Machine-learning estimates, not calculations

formula & functional & remark & interfacial work of separation [J m-2] \\
\hline
tetragonal TaNi$_{2}$(112) grown on monoclinic TaTe$_{2}$(20-1) & estimated r²SCAN+rVV10 & - & 1.7 \\
cubic Si(110) grown on cubic Cu$_{3}$TaS$_{4}$(110) & estimated r²SCAN+rVV10 & - & 1.1 \\
Pnnm In4Se3(010) on Fm-3m MgO(100) & estimated r²SCAN+rVV10 & - & 0.3 \\
orthorhombic MgTe$_{2}$O$_{5}$(001) grown on cubic InP(110) & estimated r²SCAN+rVV10 & - & 0.4 \\
monoclinic Ta$_{2}$Se$_{3}$(10-1) grown on hexagonal SrAg$_{5}$(11-21) & estimated r²SCAN+rVV10 & - & 1 \\
hexagonal Ti$_{3}$Se$_{4}$(10-10) grown on orthorhombic TlF(100) & estimated r²SCAN+rVV10 & this method failed a lab check: work of separation & 0.8 \\
tetragonal BaTiO$_{3}$(100) grown on tetragonal Cu$_{2}$ZnSnSe$_{4}$(100) & estimated r²SCAN+rVV10 & - & 0.5 \\
tetragonal Y$_{2}$BiO$_{2}$(103) grown on cubic ScPd$_{3}$(110) & estimated r²SCAN+rVV10 & - & 2 \\